Surrogate-model predictions

cubic AlP(110) with a tetragonal Ca$_4$As$_2$O(001) overlayer by estimated r2SCAN+rVV10 → W$_{sep}$ 0.73 J m-2
Pm-3m SrTiO3(100) on P21/c Pb2O3(10-1) by estimated r2SCAN+rVV10 → W$_{sep}$ 1.11 J m-2
hexagonal AlN(0001)B with a hexagonal AlB$_2$(0001) overlayer by estimated r2SCAN+rVV10 (remark: this method failed a lab check: work of separation) → W$_{sep}$ 3.24 J m-2
hexagonal Sr(10-10) with a trigonal Ti$_2$O(01-11) overlayer by estimated r2SCAN+rVV10 → W$_{sep}$ 1.24 J m-2
Pm-3m LaMg(100) on P-4m2 AlInAs2(100) [zincblende (110)] by estimated r2SCAN+rVV10 (remark: this method failed a lab check: work of separation) → W$_{sep}$ 1.93 J m-2
A15 W(110) with an A15 Cr$_3$Si(110) overlayer by estimated r2SCAN+rVV10 → W$_{sep}$ 6.07 J m-2
FeB-type ZrGe(010) with an A15 W(100) overlayer by estimated r2SCAN+rVV10 → W$_{sep}$ 4.3 J m-2
ferroelectric orthorhombic HfO$_2$(100) with a tetragonal ZrS(001) overlayer by estimated r2SCAN+rVV10 (remark: this method failed a lab check: work of separation) → W$_{sep}$ 1.78 J m-2
Pd(001) deposited on Al-terminated Ti$_2$AlN(0001) by estimated r2SCAN+rVV10 (remark: this method has passed no lab check, and failed one on pairs that react) → W$_{sep}$ 5.06 J m-2
rutile-type IrO$_2$(110) with a hexagonal LaGa$_2$(10-12) overlayer by estimated r2SCAN+rVV10 → W$_{sep}$ 3.49 J m-2
monoclinic ScTaO$_4$(010) with a cubic LaPb$_3$(100) overlayer by estimated r2SCAN+rVV10 (remark: this method failed a lab check: work of separation) → W$_{sep}$ 1.21 J m-2
cubic Cs$_2$SnCl$_6$(111) with a hexagonal Sr(0001) overlayer by estimated r2SCAN+rVV10 (remark: this method failed a lab check: work of separation) → W$_{sep}$ 2.2 J m-2
cubic La(100) with a cubic Nb$_3$Al$_2$C(100) overlayer by estimated r2SCAN+rVV10 → W$_{sep}$ 2.87 J m-2
Fm-3m Fe3Al(110) on Fm-3m K2SiF6(110) by estimated r2SCAN+rVV10 (remark: this method failed a lab check: work of separation) → W$_{sep}$ 0.45 J m-2
orthorhombic BaPdS$_2$(110) with a cubic Nb$_3$Pt(111) overlayer by estimated r2SCAN+rVV10 (remark: this method failed a lab check: work of separation) → W$_{sep}$ 2.56 J m-2
tetragonal NbRu(110) with an orthorhombic PtSi(011) overlayer by estimated r2SCAN+rVV10 → W$_{sep}$ 4.09 J m-2